Estimates for ideal, clean interfaces

{"compound": "TaSi2(0001) covered by Ti2GaC(0001)", "method": "ML-predicted r2SCAN+rVV10", "work per unit area to separate the interface into two free surfaces [J m⁻²]": 4.86}
{"compound": "K2Se3(110) covered by ZrSi(001)", "method": "ML-predicted r2SCAN+rVV10", "remark": "this method failed a lab check: work of separation", "work per unit area to separate the interface into two free surfaces [J m⁻²]": 1.3}
{"compound": "R-3m Ti8C5(0001) on Ibam SiS2(100)", "method": "ML-predicted r2SCAN+rVV10", "remark": "this method failed a lab check: work of separation", "work per unit area to separate the interface into two free surfaces [J m⁻²]": 2.54}
{"compound": "P-3m1 Sc2C(0001) on P-6m2 NbN(10-11)", "method": "ML-predicted r2SCAN+rVV10", "work per unit area to separate the interface into two free surfaces [J m⁻²]": 2.81}